Learned estimates of DFT results for materials that may not exist (not calculations).

Calculations on RbLiCaCl₄ (Imma) with ML-r²SCAN yield a cohesive energy (E_coh) of 3.78 eV/atom.

Calculations on YGaAgSn (Pm-3m) with ML-r²SCAN yield a cohesive energy (E_coh) of 3.68 eV/atom.

Calculations on Tl5HgTiVS8 (P21212) with ML-r²SCAN+rVV10 yield a cohesive energy (E_coh) of 3.66 eV/atom.

Calculations on Ba₃Mg₃Al₄N₈ (P-1) with ML-r²SCAN yield a cohesive energy (E_coh) of 4.70 eV/atom.

With ML-r²SCAN, we obtain for Al₈Ga₄Te₉O₃₆ (Cmm2) a cohesive energy (E_coh) of 4.89 eV/atom.

With ML-r²SCAN, we obtain for YPa₃N₆ (Pnma) a cohesive energy (E_coh) of 7.09 eV/atom.

With ML-r²SCAN, we obtain for Cd₂Ge₃O₈ (P4₃32) a cohesive energy (E_coh) of 4.49 eV/atom.

With ML-r²SCAN, we obtain for Ge₂Ti₃Sn₅O₁₅ (Pmm2) a cohesive energy (E_coh) of 5.38 eV/atom.

Calculations on N₂Sn₃ (R-3) with ML-r²SCAN yield a cohesive energy (E_coh) of 3.72 eV/atom.

With ML-r²SCAN, we obtain for Sc₂₀Ga₃Te₁₂SO₄ (P4/nmm) a cohesive energy (E_coh) of 4.91 eV/atom.

Calculations on Y₈PtAu₂ (C2/m) with ML-r²SCAN yield a cohesive energy (E_coh) of 4.75 eV/atom.

With ML-r²SCAN+rVV10, we obtain for NaTh2Ga2C2N2 (R-3m) a cohesive energy (E_coh) of 5.80 eV/atom.

Calculations on Mg₁₂MnCo₇Ni₄ (Cmmm) with ML-r²SCAN yield a cohesive energy (E_coh) of 3.13 eV/atom.

Calculations on BiSc8Te4 (I4/m) with ML-r²SCAN yield a cohesive energy (E_coh) of 4.20 eV/atom.

With ML-r²SCAN, we obtain for Au₄In₃ (I4/mmm) a cohesive energy (E_coh) of 3.13 eV/atom.

Calculations on CsKRb₂Y₄Bi₄ (Pm) with ML-r²SCAN+rVV10 yield a cohesive energy (E_coh) of 3.27 eV/atom.

Calculations on Fe₁₃Rh₃ (P4/mmm) with ML-r²SCAN yield a cohesive energy (E_coh) of 4.93 eV/atom.

Calculations on PaTcAg₄ (P4/nmm) with ML-r²SCAN yield a cohesive energy (E_coh) of 4.03 eV/atom.

With ML-r²SCAN, we obtain for PbS2 (Pa-3) a cohesive energy (E_coh) of 3.18 eV/atom.

With ML-r²SCAN, we obtain for AlFe₇AgIr₉ (Pm) a cohesive energy (E_coh) of 5.93 eV/atom.

Calculations on Ba3In3Cu3NiGe4 (C2/m) with ML-r²SCAN yield a cohesive energy (E_coh) of 3.59 eV/atom.

Calculations on Ac₁₇Sc₆RuO₃₆ (P1) with ML-r²SCAN yield a cohesive energy (E_coh) of 6.79 eV/atom.

Calculations on RbLaSiSe₄ (P2) with ML-r²SCAN+rVV10 yield a cohesive energy (E_coh) of 4.45 eV/atom.

Calculations on Rb₃AlSb₂ (Ibam) with ML-r²SCAN+rVV10 yield a cohesive energy (E_coh) of 2.50 eV/atom.

Calculations on La₅Pb₃ (P6₃/mcm) with ML-r²SCAN yield a cohesive energy (E_coh) of 4.23 eV/atom.

Calculations on C₁₀H₁₂CoN₂O₆S (C2/c) with ML-r²SCAN+rVV10 yield a cohesive energy (E_coh) of 4.84 eV/atom.

Calculations on Ta₃Cr₃S₂ (Pbcm) with ML-r²SCAN yield a cohesive energy (E_coh) of 5.47 eV/atom.

With ML-r²SCAN, we obtain for BaPd6NbAs3 (P-6m2) a cohesive energy (E_coh) of 4.33 eV/atom.

Calculations on GaPt2Rh (Fm-3m) with ML-r²SCAN yield a cohesive energy (E_coh) of 5.26 eV/atom.

With ML-r²SCAN, we obtain for Ca2Mo3O8 (C2/m) a cohesive energy (E_coh) of 5.88 eV/atom.

With ML-r²SCAN, we obtain for Y₈Sc₁₆CuNi₇ (Cmcm) a cohesive energy (E_coh) of 4.41 eV/atom.

With ML-r²SCAN+rVV10, we obtain for Al2Ge5O13 (P2/m) a cohesive energy (E_coh) of 5.50 eV/atom.